Estimates for ideal, clean interfaces

compound, method, remark, work of separation W_sep [J/m^2]
cubic YZn(110) grown on rhombohedral aluminum fluoride (112̄0), estimated r2SCAN+rVV10, this method failed a lab check: work of separation, 1.44
rhombohedral titanium(III) oxide (0001) grown on orthorhombic germanium selenide (100), estimated r2SCAN+rVV10, this method failed a lab check: work of separation, 1.27